ML estimates for real and hypothetical materials:

Magnesium-site silver (Ag$_\text{Mg}$) in MgCd$_2$ZnSe$_4$ (No. 82) was studied in ML-HSE06 (remark: further charges may be stable), where its (0/+) donor level above the valence band equals 0.02 eV.
Within ML-r2SCAN, RhZrTaO$_6$ (No. 10) is found to have a formation energy per atom of -2.65 eV/atom.